Learned estimates of DFT results for materials that may not exist:

Ni3(TaO4)2 (P-1); ML-r²SCAN+U; vibrational free energy (200 K): 58.0 meV/atom
monoclinic FeMnP₂O₈ (#11); ML-r²SCAN+U; vibrational free energy (200 K): 84.0 meV/atom
trigonal Al₂BaGe₂O₈ (#147); ML-DFT-r2SCAN; vibrational free energy (200 K): 66.2 meV/atom
CaMgAlAsO6 (C2/c); ML-DFT-r2SCAN; vibrational free energy (200 K): 73.1 meV/atom